Machine-learning estimates, not calculations

Calculations on interstitial Cr next to interstitial Mn in β-Si3N4 with surrogate HSE06 yield a complex binding energy for total charge +1 of 1.2 eV. With ML-HSE06, we obtain for Ca on Hf's site next to Ta on Hf's site in polar orthorhombic HfO2 a binding energy (positive if they attract) (between neutral defects) of 3.7 eV.